These calculated values have been blurred a little, so none is exact.

System: a vertical PtSTe/WSe₂ heterostructure of monolayers; functional: approximate r²SCAN+rVV10 with HSE06 band edges; electron barrier from the lower sheet into the upper: -0.37 eV.
The approximate r²SCAN functional places the free energy of segregation to grain boundaries for Bi dissolved in Pt at 600 K at -0.7 eV.
Note on V_C-mediated N_C diffusion in silicon carbide (P6₃mc, 4H, q=-1): top of the highest hop in which the guest moves with approximate r²SCAN is 3.14 eV.
With the approximate r²SCAN+rVV10 with HSE06 band edges functional, the conduction offset (film less substrate) for cubic ZnSe₂(100) on top of tetragonal NiF₂(110) works out to about -1.74 eV.
Evaluating the conduction offset (film less substrate) for hexagonal SrAgP(0001) on top of α-CaF₂(111) with approximate r²SCAN+rVV10 with HSE06 band edges gives about 0.06 eV.
Estimated transition level above valence band (0/-1) for the As_Si-V_Si complex in zinc-blende SiGe (ordered mixed crystal) (remark: As_Si–v_Si(0) can rearrange into a lower defect; As_Si–v_Si(-1) can rearrange into a lower defect) (approximate r²SCAN): 0.2 eV.
The approximate HSE06 functional places the migration barrier (within the (1 0 0) plane) for interstitial Ar diffusion in zirconium dioxide (P2₁/c, monoclinic, q=0) at 1.98 eV.
At the approximate r²SCAN level, the migration barrier (in all three dimensions) for Zr migration by the interstitial mechanism in C (Fd-3m, diamond-cubic, charge 0) (remark: r2SCAN's barrier changed by +0.37 eV from the smaller supercell to the larger, so it may not be converged in the cell's size) is 3.9 eV.
The approximate r²SCAN number for the unrelaxed work of separation of Ta3Rh on amorphous HfO2 (remark: a learned potential made the glass) is about 3.5 J/m².
Modelling N on O's site next to a vacancy of O in Si2N2O (Cmc21) with approximate HSE06, one finds that the binding energy (positive if they attract) (Fermi level at the valence band's top) is -0.6 eV.
The approximate r²SCAN data give the migration barrier (in all three dimensions) for interstitial S diffusion in yttria (Ia3̄, bixbyite, q=+2) as 0.95 eV.
With approximate HSE06, the transition level below conduction band (+2/+1) for the N_O-N_O complex in bixbyite scandia is 2.40 eV.
